* NaYTe$_{2}$ [R-3m]: ML-DFT-HSE06 optical dielectric constant 6.34
* Ba$_{3}$Na$_{2}$Li$_{4}$Nb$_{6}$O$_{21}$ [P1]: ML-DFT-r2SCAN clamped-ion permittivity ε$_{∞}$ computed with the r2SCAN functional 4.55
* BaCaSe2 [R-3m]: ML-r2SCAN and r2SCAN+rVV10 optical dielectric constant 4.97
* Ba$_{4}$SrSi$_{2}$N$_{6}$ [Fddd]: ML-DFT-r2SCAN optical dielectric constant 5.54
* Bi$_{2}$MgS$_{4}$ [Pnma]: ML-HSE06, on the structure from r2SCAN+rVV10 HSE06 electronic dielectric constant 8.3
* Al2GeS4 [Pnma]: ML-DFT-r2SCAN optical dielectric constant 7.15
* Cs2Al2Cd3HgSe6 [Ibam]: ML-DFT-r2SCAN clamped-ion permittivity ε$_{∞}$ computed with the r2SCAN functional 5.46
* C$_{16}$H$_{17}$NO$_{3}$S$_{2}$ [P-1]: ML-DFT-r2SCAN optical dielectric constant 3.03
* Sm3MnAlS7 [P63]: ML-DFT-HSE06 optical dielectric constant 6.30
* YTiAsO$_{6}$ [P312]: ML-r2SCANh optical dielectric constant 4.10
* Mg$_{3}$Sn$_{4}$O$_{7}$ [P6$_{3}$]: ML-DFT-r2SCAN clamped-ion permittivity ε$_{∞}$ computed with the r2SCAN functional 5.11
* RbFe$_{2}$S$_{3}$ [Cmcm]: ML-DFT-HSE06 optical dielectric constant 5.17
* Y$_{2}$AlSbO$_{7}$ [P2/m]: ML-DFT-r2SCAN optical dielectric constant 3.83
* LiHoTe$_{2}$ [I4$_{1}$/amd]: ML-DFT-r2SCAN clamped-ion permittivity ε$_{∞}$ computed with the r2SCAN functional 7.91
* TaVO$_{5}$ [C2/m]: ML-DFT-r2SCAN clamped-ion permittivity ε$_{∞}$ computed with the r2SCAN functional 4.70
* K$_{2}$SnCl$_{4}$ [P4/mmm]: ML-DFT-HSE06 optical dielectric constant 3.08